Properties predicted by machine learning.

Task: estimate the ML-HSE06 result for CaY$_{2}$AgMoO$_{8}$ [Cm].
Answer: predicted band-gap energy 1.64 eV

Q: What does ML-HSE06 give for CoCu$_{6}$In [P4/nbm]?
A: The predicted band-gap energy is 0.00 eV.

Q: What does ML-G0W0 with spin-orbit coupling give for garnet-type Li$_{3}$Pr$_{3}$W$_{2}$O$_{12}$ (remark: 4f levels left out)?
A: The predicted band-gap energy is 5.22 eV.

Q: What does ML-HSE06 give for Rb$_{2}$PaNbO$_{6}$ [Imma]?
A: The predicted band-gap energy is 4.18 eV.

Q: What does ML-HSE06 give for MgZn$_{4}$CrMo$_{2}$N$_{8}$ [P$\bar{4}$3m]?
A: The predicted band-gap energy is 0.18 eV.

Q: What does ML-HSE06 give for RbYO$_{2}$ [R$\bar{3}$m]?
A: The predicted band-gap energy is 5.14 eV.

Task: estimate the ML-HSE06 result for Li2LaGaS4 [I-42m].
Answer: predicted band-gap energy 2.92 eV

Q: What does ML-HSE06 give for K$_{3}$PSe$_{2}$S$_{2}$ [Pnma]?
A: The predicted band-gap energy is 3.10 eV.

Task: estimate the ML model of an optimally tuned hybrid with spin-orbit coupling result for ReSi3P3 [Pm].
Answer: predicted band-gap energy 0.91 eV

Task: estimate the ML-HSE06 result for Sc$_{2}$MgO [R$\bar{3}$m].
Answer: predicted band-gap energy 0.00 eV

Task: estimate the ML-HSE06 result for SrCdCr$_{2}$O$_{8}$ [P$\bar{3}$m1].
Answer: predicted band-gap energy 4.01 eV

Task: estimate the ML-HSE06 result for KNa$_{3}$BeF$_{6}$ [Pnma].
Answer: predicted band-gap energy 8.98 eV

Q: What does ML-HSE06 give for MgSiO$_{3}$ orthopyroxene?
A: The predicted band-gap energy is 6.75 eV.

Task: estimate the ML-HSE06 result for Cs$_{2}$PaPu$_{2}$S$_{6}$ [C2/m].
Answer: predicted band-gap energy 1.71 eV

Q: What does ML-HSE06 give for AlNb$_{2}$Te$_{4}$ [Cm]?
A: The predicted band-gap energy is 0.00 eV.

Task: estimate the ML-HSE06 result for ScAsS3 [P21/m].
Answer: predicted band-gap energy 1.44 eV

Task: estimate the ML-HSE06 result for Sc2SnSe4 [Cccm].
Answer: predicted band-gap energy 1.35 eV

Q: What does ML-HSE06 give for Cd$_{2}$ZnI$_{6}$ [I4/mmm]?
A: The predicted band-gap energy is 2.57 eV.

Task: estimate the ML-HSE06 result for Sr$_{2}$CeSn$_{2}$O$_{7}$ [I4/mmm].
Answer: predicted band-gap energy 0.00 eV

Task: estimate the ML-GW (G₀W₀@r2SCAN) result for Ag2BeGeTe4 [I-4].
Answer: predicted band-gap energy 1.07 eV

Task: estimate the ML-HSE06+D3 result for ScInO$_{3}$ [Cmc2$_{1}$].
Answer: predicted band-gap energy 4.10 eV

Q: What does ML-HSE06 give for Li$_{2}$GdGa$_{3}$O$_{8}$ [P1]?
A: The predicted band-gap energy is 4.47 eV.

Task: estimate the ML-HSE06 result for Na$_{3}$Li$_{2}$TcO$_{6}$ [C2/m].
Answer: predicted band-gap energy 2.63 eV

Task: estimate the ML-HSE06 result for LiPbCl$_{3}$ [P3m1].
Answer: predicted band-gap energy 4.43 eV

Q: What does ML-HSE06 give for TaNbO$_{3}$F$_{3}$ [R3m]?
A: The predicted band-gap energy is 0.28 eV.

Task: estimate the ML-HSE06 result for YMoBO$_{6}$ [P2$_{1}$].
Answer: predicted band-gap energy 4.80 eV

Task: estimate the ML-HSE06 result for Ba$_{2}$Mg$_{9}$ZnF$_{24}$ [P2$_{1}$].
Answer: predicted band-gap energy 8.72 eV

Task: estimate the ML-HSE06 result for KNiSnF$_{7}$ [Pmna].
Answer: predicted band-gap energy 5.50 eV

Task: estimate the ML-HSE06 result for BaMg4Sr [Pmma].
Answer: predicted band-gap energy 0.00 eV

Task: estimate the ML-HSE06 result for Ga$_{5}$Sb$_{2}$ [R$\bar{3}$m].
Answer: predicted band-gap energy 0.00 eV

Task: estimate the ML-HSE06 result for SnCa$_{2}$F$_{6}$ [Ima2].
Answer: predicted band-gap energy 5.09 eV

Task: estimate the ML-HSE06 result for Cu$_{3}$PbS$_{4}$ [Pm$\bar{3}$m].
Answer: predicted band-gap energy 0.00 eV